These calculated values have been blurred a little, so none is exact

We ran approximate HSE06 on the oxygen self-interstitial neighboring silicon at the hafnium position in ferroelectric orthorhombic hafnium dioxide (remark: some electrons of Si_Hf–O_i(-4) may be the host's own) and found that its trap level Et − Ev (-2/-4) is 5.79 eV.